A fitted model's guesses for real and hypothetical materials (not first-principles results)

With ML-r2SCAN+U, we obtain for the (100) facet of neodymium gallium platinum oxide Nd$_{5}$Ga$_{3}$PtO$_{13}$ (P2$_{1}$) (remark: 4f levels left out) an E$_{vac}$ − E$_{VBM}$ of 4.72 eV. With ML-DFT-r2SCAN, we obtain for the (001) surface of Mg2ZrGe2Se8 (P212121) an E$_{vac}$ − E$_{VBM}$ of 6.16 eV. With ML-DFT-r2SCAN, we obtain for a (001)-oriented Mn$_{2}$GeO$_{4}$ surface (I$\bar{4}$2d) an E$_{vac}$ − E$_{VBM}$ of 5.31 eV. Calculations on a (11$\bar{2}$0)-oriented BaSr$_{7}$Al$_{12}$O$_{24}$S$_{2}$ surface (R3m) with ML-DFT-r2SCAN yield an E$_{vac}$ − E$_{VBM}$ of 3.77 eV.